P-3m1 BaMg2As2(0001) on R-3m Bi2Te2S(0001) by ML-r²SCAN+rVV10 with HSE06 band edges → valence offset (film less substrate) 0.89 eV
Immm Sr2PdO3(001) on I41/a SrAu2O4(100) by ML-r²SCAN+rVV10 with HSE06 band edges → valence offset (film less substrate) 0.91 eV
Bi$_2$O$_3$(10$\bar{1}$) grown on Bi$_2$Se$_3$O$_{10}$(100) by ML-r²SCAN+rVV10 with HSE06 band edges → valence offset (film less substrate) 1.92 eV
ScAlN$_2$(010) [wurtzite (10-10)] grown on Gd$_2$O$_3$(110) by ML-r²SCAN+rVV10 with HSE06 band edges (remark: 4f levels left out) → valence offset (film less substrate) 1.89 eV
BaCu$_2$O$_2$(001) grown on Ca$_3$Ti$_2$O$_7$(100) by ML-r²SCAN+rVV10 with HSE06 band edges → valence offset (film less substrate) 1.29 eV
BiTaO$_4$(010) grown on ZnTe(110) by ML-r²SCAN+rVV10 with HSE06 band edges → valence offset (film less substrate) -1.94 eV
MgTiO$_3$(0001) grown on SrGeTeO$_6$(0001) by ML-r²SCAN+rVV10 with HSE06 band edges → valence offset (film less substrate) 0.96 eV
B(01$\bar{1}$2) grown on hexagonal CdS(0001)A, lattice match 2 by ML-r²SCAN+rVV10 with HSE06 band edges → valence offset (film less substrate) 1.51 eV
Fm-3m LiF(100) on F-43m InP(100) by ML-r²SCAN+rVV10 with HSE06 band edges → valence offset (film less substrate) -5.27 eV
P-3m1 MgI2(01-11) on I-42d CuAlS2(101) by ML-r²SCAN+rVV10 with HSE06 band edges → valence offset (film less substrate) -0.89 eV
Ta$_2$O$_5$(100) grown on RbNdS$_2$(10$\bar{1}$4), lattice match 2 by ML-r²SCAN+rVV10 with HSE06 band edges (remark: 4f levels left out) → valence offset (film less substrate) -2.62 eV
cubic La$_2$O$_3$(110) grown on ZnGa$_2$O$_4$(110), lattice match 2 by ML-r²SCAN+rVV10 with HSE06 band edges → valence offset (film less substrate) 1.02 eV
Te$_3$SeO$_8$(001) grown on SrMnO$_3$(110) by ML-r²SCAN+rVV10 with HSE06 band edges → valence offset (film less substrate) 0.18 eV
K$_3$As(0001) grown on HfS$_2$(0001) by ML-r²SCAN+rVV10 with HSE06 band edges → valence offset (film less substrate) 1.25 eV
MgTiO$_3$(0001) grown on InAs(111)B, lattice match 2 by ML-r²SCAN+rVV10 with HSE06 band edges → valence offset (film less substrate) -3.38 eV
MgTiO$_3$(0001) grown on cubic SrZrO$_3$(100) by ML-r²SCAN+rVV10 with HSE06 band edges → valence offset (film less substrate) -1.40 eV
P4/nmm NaMgAs(101) on P21/c ZrO2(110) by ML-r²SCAN+rVV10 with HSE06 band edges → valence offset (film less substrate) 3.28 eV
Sr$_2$TiO$_4$(110) grown on CdP$_2$(100) by ML-r²SCAN+rVV10 with HSE06 band edges → valence offset (film less substrate) -2.24 eV
R-3m Sr3P2O8(0001) on P-4m2 Si3Ge(112) [diamond structure (110)] by ML-r²SCAN+rVV10 with HSE06 band edges → valence offset (film less substrate) -1.08 eV
Sr$_2$Nb$_2$O$_7$(010) grown on cubic CdSe(100) by ML-r²SCAN+rVV10 with HSE06 band edges → valence offset (film less substrate) -2.34 eV
KBr(100) grown on BaS$_3$(001) by ML-r²SCAN+rVV10 with HSE06 band edges → valence offset (film less substrate) -0.32 eV
ScNbO$_4$(010) grown on Ge(100) by ML-r²SCAN+rVV10 with HSE06 band edges → valence offset (film less substrate) -4.25 eV
SrF$_2$(110) grown on MgPSe$_3$(0001) by ML-r²SCAN+rVV10 with HSE06 band edges → valence offset (film less substrate) -2.09 eV
RbErO$_2$(0001) grown on Cu$_2$O(110) by ML-r²SCAN+rVV10 with HSE06 band edges (remark: 4f levels left out) → valence offset (film less substrate) 0.57 eV